Estimates, from a fitted model

# ML-estimated fundamental band gap [eV]; ML-estimated bulk modulus K [GPa]; ML-estimated average volume per atom [Å³]
SrLa<sub>0.85</sub>Nd<sub>0.15</sub>AgTe<sub>3</sub>, 1.6 38.3 31.8
Na2Cd2S3, 2.7 35.9 23.3
AlHg<sub>2</sub>LiTe<sub>4</sub>, 1.2 34.8 31.0
SnAg<sub>3</sub>Sc<sub>3</sub>Ca<sub>3</sub>S<sub>11</sub>, 2.1 64 20.8
La<sub>0.9</sub>Ce<sub>0.1</sub>As<sub>3</sub>O<sub>9</sub>, 5.1 81 13.72
Bi<sub>2</sub>Be<sub>3</sub>, 0.22 60 18.75
MgSc<sub>2</sub>Te<sub>4</sub>, 1.2 44.4 30.0
NdH0.1F0.9O, 5.7 127 14.55